# Predictions of a model fitted to DFT (not first-principles results)

When InxGa1−xP (x = 0.0625)/AlP grown on AlAs(001) is calculated with ML-HSE06+SOC (remark: this method failed a lab check), the hole barrier from the first layer into the second is 0.59 eV.

When GaN/CdxZn1−xO (x = 0.0625) grown on Cd0.25Zn0.75O(0001) is calculated with ML-HSE06+SOC (remark: this method failed a lab check), the hole barrier from the first layer into the second is 0.03 eV.

When Al0.6875Ga0.3125As0.5625P0.4375/In0.5Al0.3125Ga0.1875P grown on GaP(001) is calculated with ML-HSE06+SOC (remark: this method failed a lab check), the hole barrier from the first layer into the second is 0.04 eV.

When AlxGa1−xSb (x = 0.4375)/In0.3125Ga0.6875As0.75Sb0.25 grown on Ge(110) is calculated with ML-HSE06+SOC (remark: this method failed a lab check), the hole barrier from the first layer into the second is 0.45 eV.